Predictions of a model fitted to DFT for materials that may not exist (not calculations):

an ML model of a dielectric-dependent hybrid + SOC run on β-Al1.25In0.5Ga0.25O3/β-Al1.25In0.25Ga0.5O3 heterojunction on β-Ga2O3(010) (remark: this method failed a lab check) finished: hole barrier from β-Al1.25In0.5Ga0.25O3 into β-Al1.25In0.25Ga0.5O3 = -0.01 eV
ML-r2SCAN run on Sm2Mn2Si2C in C2/m, no. 12 finished: Drude plasma frequency calculated with r2SCAN = 1.81 eV
ML-r2SCAN+rVV10 with HSE06 band edges run on Fm-3m HfO2(110) on Imm2 SrSi6N8(010) finished: hole barrier from HfO2 into SrSi6N8 = -2.01 eV
ML-r2SCAN+rVV10 run on (010)-oriented Cs2Pb5B4Se12 surface in Imma, no. 74 finished: surface formation energy = 0.25 J m-2